{"compound": "amorphous Bi11Se52Te37", "method": "ML-r2SCAN+rVV10", "remark": "a learned potential made the glass", "average coordination number": 2.4}
{"compound": "Zn2CrAsO6", "space_group": "P1, no. 1", "method": "ML-r2SCAN+U", "valence-band separation Ev1 − Ev2 within the VBM spin channel [eV]": 0.182}
{"compound": "Na3YIn3", "space_group": "Pm-3m, no. 221", "method": "ML-r2SCAN", "Poisson ratio (ν)": 0.243}
{"compound": "Ba3Sr3Zr4Ti2O18", "space_group": "P-1", "method": "ML-r2SCAN", "Fröhlich coupling constant α for holes": 4.5}
{"compound": "CaLaOsCrO6", "space_group": "Pc, no. 7", "method": "ML-r2SCAN+U and HSE06", "max. shear d coefficient [pC/N]": 2.48}
{"compound": "Hf4NAuC2", "space_group": "P-6m2, no. 187", "method": "ML-r2SCAN", "Debye velocity [km s⁻¹]": 3.11}
{"compound": "TbCrSeO6", "space_group": "Fmmm", "method": "ML-r2SCAN+U shifted to the HSE06 gap", "constringence": 31.4}
{"compound": "La2VIr4Sn3", "space_group": "P-4m2", "method": "ML-r2SCAN", "density [g/cm^3]": 11.4}